# Estimates from a network trained on simulations for real and hypothetical materials (not calculations)

Calculations on β-Al0.75In0.25GaO3/β-AlGaO3 on β-Al0.75Ga1.25O3(001) with an ML model of a dielectric-dependent hybrid with spin–orbit coupling (remark: this method failed a lab check) yield a valence band offset Ev(β-Al0.75In0.25GaO3) − Ev(β-AlGaO3) of 0.1 eV.